Rough figures, taken from calculations and perturbed at random.

Note that the approximate r2SCAN+rVV10 with HSE06 band edges band offset CBM(PdS2) − CBM(HfS2) for PdS2 on HfS2 is 0.6 eV.
The predicted band offset CBM(MgAl2S4) − CBM(Mo0.5W0.5S2) for MgAl2S4 on Mo0.5W0.5S2, using approximate r2SCAN+rVV10 with HSE06 band edges, is 0.55 eV.
For reference, the approximate r2SCAN+rVV10 with HSE06 band edges band offset CBM(MoSe2) − CBM(InSe) for MoSe2 on InSe is 0.3 eV.
The table lists the approximate r2SCAN+rVV10 with HSE06 band edges band offset CBM(MgI2) − CBM(SnS2) for MgI2/SnS2 bilayer as about 2.67 eV.
What does approximate r2SCAN+rVV10 with HSE06 band edges give for the band offset CBM(Sb2Te3) − CBM(BiBrTe) of Sb2Te3/BiBrTe bilayer? 0.4 eV.
Result for GeS/InSe bilayer, approximate r2SCAN+rVV10 with HSE06 band edges level, band offset CBM(GeS) − CBM(InSe): 1.0 eV.
The approximate r2SCAN+rVV10 with HSE06 band edges result for the band offset CBM(SnS) − CBM(HfS2) of SnS/HfS2 bilayer is 1.4 eV.
For the band offset CBM(ZrS2) − CBM(ZrSeS) for ZrS2/ZrSeS bilayer, the approximate r2SCAN+rVV10 with HSE06 band edges value is -0.35 eV.
Note that the approximate r2SCAN+rVV10 with HSE06 band edges band offset CBM(YOI) − CBM(In2Se3-tet) for YOI/In2Se3-tet bilayer is 1.83 eV.
The entry for CF/GaSe bilayer records the approximate r2SCAN+rVV10 with HSE06 band edges band offset CBM(CF) − CBM(GaSe) as -0.67 eV.
Next is ZrSe3/InSe bilayer, where approximate r2SCAN+rVV10 with HSE06 band edges puts the band offset CBM(ZrSe3) − CBM(InSe) at about -0.5 eV.
Approximate r2SCAN+rVV10 with HSE06 band edges band offset CBM(Bi2Te2S) − CBM(MoO3) for Bi2Te2S on MoO3 (remark: unreliable, as it has next to no gap): -0.34 eV.
Applied to CF on MgBr2, approximate r2SCAN+rVV10 with HSE06 band edges gives the band offset CBM(CF) − CBM(MgBr2) as about -1.8 eV.
For MoSTe/MoSeS bilayer, the approximate r2SCAN+rVV10 with HSE06 band edges band offset CBM(MoSTe) − CBM(MoSeS) is about 0.9 eV.
[approximate r2SCAN+rVV10 with HSE06 band edges] The band offset CBM(PtTeSe) − CBM(ZrSSe) for PtTeSe on ZrSSe is about 0.7 eV.
Result for SnS/BiI3 bilayer, approximate r2SCAN+rVV10 with HSE06 band edges level, band offset CBM(SnS) − CBM(BiI3): about 1.50 eV.
According to approximate r2SCAN+rVV10 with HSE06 band edges, the band offset CBM(CaI2) − CBM(MoO3) for CaI2/MoO3 bilayer equals about 4.9 eV.
